These calculated values have been blurred a little, so none is exact.

Approximate r²SCAN puts the migration barrier (in all three dimensions) for vacancy-mediated Pd diffusion on the Ta sublattice in rock-salt tantalum(IV) carbide (#225) (remark: The lowest form has the vacancy as far from the guest as the definition allows, so they may repel, and be kept together only by the definition) at about 4.23 eV.
Our approximate r²SCAN estimate of the migration barrier (along [0 1 0]) for vacancy-mediated Sr diffusion on the Zr sublattice in monoclinic zirconium oxide (#14, q=-6) (remark: The guest and the vacancy have formal charges of one sign, so they may repel, and be kept together only by the definition) is about 3.23 eV.
Method: approximate HSE; property: binding energy (positive if they attract) (N_Si(0) + N_Si(0) → N_Si–N_Si(0)); structure: N on Si's site next to N on Si's site in diamond cubic Si (Fd-3m); value: about 2.65 eV.
Our approximate HSE estimate of the binding energy (positive if they attract) (between neutral defects) for the F_N-Sc_Ga associate in wurtzite gallium mononitride is 0.59 eV.
Within the approximate r²SCAN approximation, the metastable transition level above valence band (-1/-2) for Ge_Al in α-aluminium oxide takes the value about 7.77 eV.
